Surrogate-model predictions

{"compound": "P42/mnm IrO2(110) on Cmcm NiB(010)", "method": "ML-predicted r2SCAN+rVV10", "work of separation [J/m²]": 2}